Estimated by a model fitted to DFT

We ran ML-HSE06 on a K–O defect pair (Kᵢ–O_C) in cubic diamond (C) (remark: shallow levels aren't counted) and found that its trap level Et − Ev (+2/+1) is 0.56 eV.
We ran ML-HSE06 on a Re–K defect pair (Re_Al–K_Al) in alpha-Al₂O₃ (remark: shallow levels aren't counted) and found that its trap level Et − Ev (+3/+2) is 0.47 eV.
We ran ML-HSE06 on Ta on Hf's site next to Ti on Hf's site in monoclinic HfO2 (P21/c) (remark: shallow levels aren't counted) and found that its trap level Et − Ev (0/-1) is 4.78 eV.
When a Mo–Al defect pair (Mo_Ti–Al_Ti) in tetragonal SrTiO₃ (I4/mcm, #140) is calculated with ML-HSE06 (remark: shallow levels aren't counted), the trap level Et − Ev (+3/+1) is 0.31 eV.
When an I–Ga defect pair (I_O–Ga_Cu) in cuprite (Cu₂O) is calculated with ML-estimated HSE06 (remark: shallow levels aren't counted), the trap level Et − Ev (0/-1) is 1.71 eV.
When a H–W defect pair (Hᵢ–W_Sn) in α-SnO is calculated with ML-estimated HSE06 (remark: shallow levels aren't counted), the trap level Et − Ev (+3/+1) is 0.19 eV.
We ran ML-estimated HSE06 on a B–B defect pair (B_W–B_W) in 2H-WSe₂ (P6₃/mmc, #194) (remark: shallow levels aren't counted) and found that its trap level Et − Ev (-1/-2) is 0.64 eV.
When a Sn–Sb defect pair (Sn_Al–Sb_Al) in 2H-AlN is calculated with surrogate HSE06 (remark: shallow levels aren't counted), the trap level Et − Ev (+1/-1) is 4.24 eV.
When a P–Ga defect pair (P_Sn–Ga_Sn) in rutile SnO₂ (P4₂/mnm, #136) is calculated with ML-predicted HSE06 (remark: shallow levels aren't counted), the trap level Et − Ev (+1/0) is 0.64 eV.
We ran surrogate HSE06 on a Si–Ga defect pair (Si_B–Ga_N) in BN (F4̄3m, #216) (remark: shallow levels aren't counted) and found that its trap level Et − Ev (+3/+2) is 0.26 eV.
When an O–Ni defect pair (Oᵢ–Ni_B) in cubic BAs (F4̄3m, #216) is calculated with ML-estimated HSE06 (remark: shallow levels aren't counted), the trap level Et − Ev (+1/0) is 0.24 eV.
We ran ML-estimated HSE06 on a Ni–Ti defect pair (Niᵢ–Ti_Zr) in monoclinic ZrO₂ (remark: shallow levels aren't counted) and found that its trap level Et − Ev (-1/-2) is 4.98 eV.
When a Zn–Sr defect pair (Zn_Ga–Sr_Ga) in zinc-blende GaAs (F4̄3m, #216) is calculated with ML-HSE06 (remark: shallow levels aren't counted), the trap level Et − Ev (-1/-2) is 0.49 eV.
We ran ML-HSE06 on Mg on Ti's site next to interstitial Mn in rutile TiO2 (P42/mnm) (remark: shallow levels aren't counted) and found that its trap level Et − Ev (+1/0) is 1.67 eV.
We ran surrogate HSE06 on a H–Sr defect pair (Hᵢ–Sr_Be) in wurtzite BeO (remark: shallow levels aren't counted) and found that its trap level Et − Ev (+2/+1) is 0.11 eV.
When a Li–N defect pair (Liᵢ–N_O) in rutile GeO₂ (P4₂/mnm, #136) is calculated with ML-HSE06 (remark: shallow levels aren't counted), the trap level Et − Ev (+4/+1) is 0.17 eV.
We ran surrogate HSE06 on a Cu–Mo defect pair (Cuᵢ–Mo_W) in 2H-WS₂ (remark: shallow levels aren't counted) and found that its trap level Et − Ev (0/-1) is 1.47 eV.
When Zr on Ge's site next to interstitial Mn in diamond-cubic Ge (Fd-3m) is calculated with surrogate HSE06 (remark: shallow levels aren't counted), the trap level Et − Ev (+1/0) is 0.66 eV.
When an Al–Ag defect pair (Al_Si–Ag_C) in 4H-SiC is calculated with ML-HSE06 (remark: shallow levels aren't counted), the trap level Et − Ev (+2/+1) is 0.14 eV.
We ran estimated HSE06 on F on O's site next to interstitial O in alpha-quartz SiO2 (P3221) (remark: shallow levels aren't counted) and found that its trap level Et − Ev (0/-1) is 2.4 eV.
When Si on Ga's site next to interstitial N in beta-Ga2O3 (C2/m) is calculated with ML-HSE06 (remark: shallow levels aren't counted), the trap level Et − Ev (+1/0) is 2.27 eV.
We ran ML-predicted HSE06 on N on Si's site next to Ti on Si's site in diamond cubic Si (Fd-3m) (remark: shallow levels aren't counted) and found that its trap level Et − Ev (+1/0) is 0.43 eV.
When a Zr–Ti defect pair (Zr_Mg–Ti_Mg) in periclase (MgO) is calculated with estimated HSE06 (remark: shallow levels aren't counted), the trap level Et − Ev (+3/+2) is 3.91 eV.
We ran estimated HSE06 on interstitial O next to interstitial vanadium (V, which isn't a vacancy) in zinc-blende SiGe (F-43m) (an ordered alloy) (remark: shallow levels aren't counted) and found that its trap level Et − Ev (+1/0) is 0.95 eV.